# Learned estimates of DFT results for materials that may not exist (not calculations)

Task: estimate the ML-r2SCAN meta-GGA result for the (0001) surface of Tb5Si3B (P63/mcm).
Answer: tensile surface stress averaged over directions 0.3 N/m

Q: What does ML-r2SCAN meta-GGA give for the orthorhombic AgB6Ge (001) surface (Cmce, no. 64)?
A: The tensile surface stress averaged over directions is 0.3 N/m.